non-crystalline S-Se-Sb (32 at.% Se and 19 at.% Sb, balance S)
functional: ML-r2SCAN with HSE06's shift
remark: a learned potential made the glass; this method failed a lab check
predicted E<sub>g</sub> (Tauc): 1.50 eV

amorphous B58Si23Y19 oxide
functional: ML-r2SCAN with HSE06's shift
remark: a learned potential made the glass; this method failed a lab check
predicted E<sub>g</sub> (Tauc): 6.83 eV

non-crystalline Ge-Se-As-S (26 at.% Se, 20 at.% As and 18 at.% S, balance Ge)
functional: ML-r2SCAN with HSE06's shift
remark: a learned potential made the glass; this method failed a lab check
predicted E<sub>g</sub> (Tauc): 1.09 eV

non-crystalline tellurium bismuth titanium aluminum oxide (Ti/(Te+Bi+Ti+Al) = 0.18, Bi/(Te+Bi+Ti+Al) = 0.17, Al/(Te+Bi+Ti+Al) = 0.06)
functional: ML-r2SCAN with HSE06's shift
remark: a learned potential made the glass; this method failed a lab check
predicted E<sub>g</sub> (Tauc): 3.61 eV

non-crystalline Hf-Ti-Zr-O (cation ratio Hf:Ti:Zr = 59:31:10)
functional: ML-r2SCAN with HSE06's shift
remark: a learned potential made the glass; this method failed a lab check
predicted E<sub>g</sub> (Tauc): 4.30 eV

amorphous Si97Y3 oxynitride with 49% N
functional: ML-r2SCAN with HSE06's shift
remark: a learned potential made the glass; this method failed a lab check
predicted E<sub>g</sub> (Tauc): 4.96 eV

non-crystalline aluminum tantalum yttrium oxide (Ta/(Al+Ta+Y) = 0.36, Y/(Al+Ta+Y) = 0.15)
functional: ML-r2SCAN with HSE06's shift
remark: a learned potential made the glass; this method failed a lab check
predicted E<sub>g</sub> (Tauc): 5.01 eV

amorphous Mg37Al29Hf19Sn15 oxide
functional: ML-r2SCAN with HSE06's shift
remark: a learned potential made the glass; this method failed a lab check
predicted E<sub>g</sub> (Tauc): 4.41 eV

non-crystalline tin tungsten gallium oxide (Sn<sub>0.9</sub>W<sub>0.07</sub>Ga<sub>0.03</sub>O<sub>2.055</sub>)
functional: ML-r2SCAN with HSE06's shift
remark: a learned potential made the glass; this method failed a lab check
predicted E<sub>g</sub> (Tauc): 2.62 eV

non-crystalline tantalum zirconium magnesium yttrium oxide (Zr/(Ta+Zr+Mg+Y) = 0.3, Mg/(Ta+Zr+Mg+Y) = 0.17, Y/(Ta+Zr+Mg+Y) = 0.15)
functional: ML-r2SCAN with HSE06's shift
remark: a learned potential made the glass; this method failed a lab check
predicted E<sub>g</sub> (Tauc): 4.96 eV

non-crystalline La-Se-Ge-Zn (24 at.% Se, 17 at.% Ge and 7 at.% Zn, balance La)
functional: ML-r2SCAN with HSE06's shift
remark: a learned potential made the glass; this method failed a lab check
predicted E<sub>g</sub> (Tauc): 2.10 eV

non-crystalline Te-Si-Ge (23 at.% Si and 8 at.% Ge, balance Te)
functional: ML-r2SCAN with HSE06's shift
remark: a learned potential made the glass; this method failed a lab check
predicted E<sub>g</sub> (Tauc): 0.86 eV

non-crystalline aluminum zirconium oxide (Al<sub>0.96</sub>Zr<sub>0.04</sub>O<sub>1.52</sub>)
functional: ML-r2SCAN with HSE06's shift
remark: a learned potential made the glass; this method failed a lab check
predicted E<sub>g</sub> (Tauc): 5.70 eV

amorphous Ge11As7Si9Te73
functional: ML-r2SCAN with HSE06's shift
remark: a learned potential made the glass; this method failed a lab check
predicted E<sub>g</sub> (Tauc): 0.70 eV

non-crystalline SiYBON (32.3 at.% Si, 7.4 at.% Y, 1.2 at.% B, 22.5 at.% O and 36.7 at.% N)
functional: ML-r2SCAN with HSE06's shift
remark: a learned potential made the glass; this method failed a lab check
predicted E<sub>g</sub> (Tauc): 4.55 eV

amorphous Ta43Ti28Zr15Nb14 oxide
functional: ML-r2SCAN with HSE06's shift
remark: a learned potential made the glass; this method failed a lab check
predicted E<sub>g</sub> (Tauc): 4.30 eV

non-crystalline Ge-Sb-Se (37 at.% Sb and 18 at.% Se, balance Ge)
functional: ML-r2SCAN with HSE06's shift
remark: a learned potential made the glass; this method failed a lab check
predicted E<sub>g</sub> (Tauc): 0.27 eV

amorphous Ge16Sb9Te30Mo45
functional: ML-r2SCAN with HSE06's shift
remark: a learned potential made the glass; this method failed a lab check
predicted E<sub>g</sub> (Tauc): 1.66 eV

amorphous Ge28Sb18Se25Te29
functional: ML-r2SCAN with HSE06's shift
remark: a learned potential made the glass; this method failed a lab check
predicted E<sub>g</sub> (Tauc): 0.71 eV

non-crystalline Si-Ga-Se-S (25 at.% Ga, 12 at.% Se and 12 at.% S, balance Si)
functional: ML-r2SCAN with HSE06's shift
remark: a learned potential made the glass; this method failed a lab check
predicted E<sub>g</sub> (Tauc): 1.29 eV

non-crystalline Se-Ge-S-As (24 at.% Ge, 21 at.% S and 9 at.% As, balance Se)
functional: ML-r2SCAN with HSE06's shift
remark: a learned potential made the glass; this method failed a lab check
predicted E<sub>g</sub> (Tauc): 1.85 eV

non-crystalline aluminum boron silicon oxide (B/(Al+B+Si) = 0.33, Si/(Al+B+Si) = 0.24)
functional: ML-r2SCAN with HSE06's shift
remark: a learned potential made the glass; this method failed a lab check
predicted E<sub>g</sub> (Tauc): 6.72 eV

amorphous Ti77Ta14Al9 oxide
functional: ML-r2SCAN with HSE06's shift
remark: a learned potential made the glass; this method failed a lab check
predicted E<sub>g</sub> (Tauc): 4.09 eV

non-crystalline AlBTeON (25 at.% Al, 9 at.% B, 7 at.% Te, 47.2 at.% O and 11.8 at.% N)
functional: ML-r2SCAN with HSE06's shift
remark: a learned potential made the glass; this method failed a lab check
predicted E<sub>g</sub> (Tauc): 4.05 eV